Estimates for ideal, clean interfaces

- I-42d ZnGeP2(110) on P42/m PdS(101): estimated r2SCAN+rVV10 separation work 1.3 J m-2
- titanium aluminide (101) (P4/mmm)/nickel subsulfide (10-11) (R32) interface: estimated r2SCAN+rVV10 separation work 2.7 J m-2
- LaZn5(0001) (P6/mmm)/ruthenium(0001) (P63/mmc) interface: estimated r2SCAN+rVV10 separation work 4.1 J m-2
- Pm-3m FeCo(110) on Pm-3m Ti3AlN(110): estimated r2SCAN+rVV10 separation work 4.7 J m-2
- niobium arsenide (001) (I41md)/zinc telluride (110) (F-43m) interface: estimated r2SCAN+rVV10 (remark: this method failed a lab check: work of separation) separation work 2.1 J m-2
- chromium monoboride (111) (Cmcm)/PdHg(101) (P4/mmm) interface: estimated r2SCAN+rVV10 separation work 2.5 J m-2
- silver aluminum telluride (101) (I-42d)/ruthenium monosilicide (110) (P213) interface: estimated r2SCAN+rVV10 separation work 1.2 J m-2
- barium tungstate (101) (I41/a)/Al5C3N(0001) (P63/mmc) interface: estimated r2SCAN+rVV10 separation work 0.6 J m-2
- P4/mmm TaRu(110) on I-42d SiO2(001): estimated r2SCAN+rVV10 (remark: this method failed a lab check: work of separation) separation work 2.9 J m-2
- barium stannate (110) (Pm-3m)/VFeSb(110) (F-43m) interface: estimated r2SCAN+rVV10 separation work 2.5 J m-2
- antimony(0001) (R-3m)/barium metaniobate (010) (C2221) interface: estimated r2SCAN+rVV10 (remark: this method failed a lab check: work of separation) separation work 0.3 J m-2
- YNi2(111) (Fd-3m)/lead sulfide (100) (Fm-3m) interface: estimated r2SCAN+rVV10 (remark: this method failed a lab check: work of separation) separation work 2.3 J m-2